Estimates from a network trained on simulations for possibly hypothetical materials:

Task: estimate the ML-r2SCAN with hybrid band edges result for a 4H-SiC channel with a dysprosium oxide dielectric (remark: a learned potential made the glass; this method failed a lab check; 4f levels left out).
Answer: conduction band offset (insulator relative to the semiconductor) -0.31 eV

Task: estimate the ML-r2SCAN with hybrid band edges result for amorphous La0.9Hf0.1O0.94N0.4 on GaN (remark: a learned potential made the glass; this method failed a lab check).
Answer: conduction band offset (insulator relative to the semiconductor) 0.73 eV